Compound	Theory	Remark	n-type SBH [eV]
hexagonal MoN(10-10) deposited on tetragonal SnO(001)	ML-r2SCAN+rVV10 with HSE06 band edges	this method failed a lab check	-0.23
cubic TiTc(110) deposited on trigonal BaMg₂P₂(10-11)	ML-r2SCAN+rVV10 with HSE06 band edges	this method failed a lab check	0.05
hexagonal Ti₃Al(0001) deposited on orthorhombic Cu₂MgSiSe₄(010)	ML-r2SCAN+rVV10 with HSE06 band edges	this method failed a lab check	0.99
Fm-3m Co2FeAl(100) on F-43m CdS(110)	ML-r2SCAN+rVV10 with HSE06 band edges	this method failed a lab check	0.05
orthorhombic Cu₃Sn(001) deposited on tetragonal CuBSe₂(110)	ML-r2SCAN+rVV10 with HSE06 band edges	this method failed a lab check	1.50
Pm-3m LaPd3(111) on P42/mnm TiO2(100)	ML-r2SCAN+rVV10 with HSE06 band edges	this method failed a lab check	0.45
cubic TaC(100) deposited on cubic GeTe(100)	ML-r2SCAN+rVV10 with HSE06 band edges	this method failed a lab check	0.17
tetragonal Ta₂B(101) deposited on cubic PbSe(100)	ML-r2SCAN+rVV10 with HSE06 band edges	this method failed a lab check	-0.08
orthorhombic CrB₄(001) deposited on cubic MgO(100)	ML-r2SCAN+rVV10 with HSE06 band edges	this method failed a lab check	3.19
I4/mcm Ir3Si(101) on P63mc ZnO(10-10)	ML-r2SCAN+rVV10 with HSE06 band edges	this method failed a lab check	0.23
cubic ScPt₃(100) deposited on rhombohedral SrZrN₂(10-14)	ML-r2SCAN+rVV10 with HSE06 band edges	this method failed a lab check	0.00
cubic Au(111) deposited on tetragonal CuAlSe₂(101)	ML-r2SCAN+rVV10 with HSE06 band edges	this method failed a lab check	1.34
P63/mmc Zr(0001) on I4/mmm Na3PaF8(001)	ML-r2SCAN+rVV10 with HSE06 band edges	this method failed a lab check	0.63
cubic DyH₂(111) deposited on cubic Cu₂O(110)	ML-r2SCAN+rVV10 with HSE06 band edges	this method failed a lab check; 4f levels left out	0.49
hexagonal CuS(0001) deposited on orthorhombic BaTiO₃(010)	ML-r2SCAN+rVV10 with HSE06 band edges	this method failed a lab check	0.23
orthorhombic V₃B₄(001) deposited on hexagonal AlN(10-10), fit 2	ML-r2SCAN+rVV10 with HSE06 band edges	this method failed a lab check	2.60
Fm-3m ThSe(100) on Pmc21 AlGaN2(010) [wurtzite (10-10)], fit 2	ML-r2SCAN+rVV10 with HSE06 band edges	this method failed a lab check	1.65
cubic Ca(111) deposited on cubic InP(110)	ML-r2SCAN+rVV10 with HSE06 band edges	this method failed a lab check	0.19
hexagonal Ti(10-10) deposited on trigonal Sm₂O₂S(01-11)	ML-r2SCAN+rVV10 with HSE06 band edges	this method failed a lab check; 4f levels left out	0.67
cubic Pt(100) deposited on orthorhombic LaAsTe(001)	ML-r2SCAN+rVV10 with HSE06 band edges	this method failed a lab check	0.15
hexagonal Pd₂Si(10-10) deposited on cubic CdSe(110)	ML-r2SCAN+rVV10 with HSE06 band edges	this method failed a lab check	0.02
cubic TaC(100) deposited on rhombohedral Ba₂BiSbO₆(10-14)	ML-r2SCAN+rVV10 with HSE06 band edges	this method failed a lab check	0.69
cubic RhSi(111) deposited on hexagonal LiO(10-10)	ML-r2SCAN+rVV10 with HSE06 band edges	this method failed a lab check	2.53
TiSi₂(111) (Fddd) deposited on orthorhombic PbZrO₃(001)	ML-r2SCAN+rVV10 with HSE06 band edges	this method failed a lab check	0.75